# Properties predicted by machine learning for real and hypothetical materials (not calculations)

Formula & Space group & Functional & Direct absorption at 589 nm [per μm] \\
\hline
monoclinic Mg$_2$Nd$_2$O$_2$Te$_3$ & C2/m & ML-r²SCAN+rVV10 shifted to the HSE06 gap & 0.1 \\
SrLaYO4 & P1 & ML-r²SCAN shifted to the HSE06 gap & 0.0 \\
Rb2Ir3S6 & C2/c & ML-r²SCAN shifted to the HSE06 gap & 7.7 \\
Rb3Ag3I4Br2 & Pbam & ML-r²SCAN+rVV10 shifted to the HSE06 gap & 0.0 \\
monoclinic Li$_2$Cu$_3$F$_8$ & C2/m & ML-r²SCAN+U shifted to the HSE06 gap & 0.0 \\
trigonal RbGaSbH & P3m1 & ML-r²SCAN+rVV10 shifted to the HSE06 gap & 7.9 \\
monoclinic SrCa$_2$RhO$_6$ & P2$_1$/c & ML-r²SCAN shifted to the HSE06 gap & 32.4 \\
orthorhombic magnesium telluromolybdate & P2$_1$2$_1$2 & ML-r²SCAN+rVV10 shifted to the HSE06 gap & 0.0 \\
triclinic Al$_3$(P$_2$O$_7$)$_2$ & P1 & ML-r²SCAN+U shifted to the HSE06 gap & 0.0 \\
orthorhombic Ga$_6$Ge$_3$P$_2$Se$_6$S$_3$N$_3$ & Pnna & ML-r²SCAN+rVV10 shifted to the HSE06 gap & 0.3 \\
C10H13AsCl2F2 & P-1 & ML-r²SCAN shifted to the HSE06 gap + spin-orbit coupling & 0.0 \\
orthorhombic Cs$_6$H$_4$O & Cmcm & ML-r²SCAN+rVV10 shifted to the HSE06 gap & 0.0 \\
monoclinic WTa$_3$O$_8$ & Cm & ML-r²SCAN+U shifted to the HSE06 gap & 12.6 \\
rhombohedral CsRu(NLi$_3$)$_6$(ClO$_4$)$_2$Cl$_2$ & R$\bar{3}$ & ML-r²SCAN+rVV10 shifted to the HSE06 gap & 0.1 \\
K6Na3AlGa2As6 & P41 & ML-r²SCAN+rVV10 shifted to the HSE06 gap & 4.8 \\
GaGeF5 & Immm & ML-r²SCAN shifted to the HSE06 gap & 0.0 \\
trigonal CaFeMgO$_6$ & P312 & ML-r²SCAN+U shifted to the HSE06 gap & 2.0 \\
tetragonal samarium oxybromide & P4/nmm & ML-r²SCAN+rVV10 shifted to the HSE06 gap & 0.0 \\
triclinic LiTlAg$_2$Te$_2$ & P$\bar{1}$ & ML-r²SCAN+rVV10 shifted to the HSE06 gap & 8.2 \\
Mg3CdO4 & Pmmm & ML-r²SCAN shifted to the HSE06 gap & 0.0 \\
KNa3Pb4Se6 & C2/m & ML-r²SCAN+rVV10 shifted to the HSE06 gap & 4.5 \\
orthorhombic CdTlAs & Pnma & ML-r²SCAN shifted to the HSE06 gap & 54.6 \\
cubic Fr$_3$SnTeBr$_7$ & P2$_1$3 & ML-r²SCAN+rVV10 shifted to the HSE06 gap & 0.1 \\
MnSbMo4PdO17 & Pc & ML-r²SCAN+U shifted to the HSE06 gap & 1.3 \\
Ba6BiRh2F24 & P-1 & ML-r²SCAN shifted to the HSE06 gap & 0.2 \\
Th6AsCl15 & Im-3m & ML-r²SCAN shifted to the HSE06 gap & 7.0 \\
monoclinic Cd$_2$ScTaO$_6$ & P2$_1$/c & ML-r²SCAN shifted to the HSE06 gap & 0.0 \\
KRbC4O9 & P63/m & ML-r²SCAN shifted to the HSE06 gap & 0.0 \\
monoclinic BaNiF$_5$ & C2/c & ML-r²SCAN+U shifted to the HSE06 gap & 0.0 \\
monoclinic VMo$_3$O$_{11}$F & C2/m & ML-r²SCAN shifted to the HSE06 gap & 0.0 \\
trigonal Na$_6$Mo$_2$O$_7$BrF$_3$ & P3m1 & ML-r²SCAN shifted to the HSE06 gap & 0.0 \\
monoclinic ZnC$_4$N$_2$H$_{14}$Cl$_4$ & P2$_1$/c & ML-r²SCAN shifted to the HSE06 gap & 0.0 \\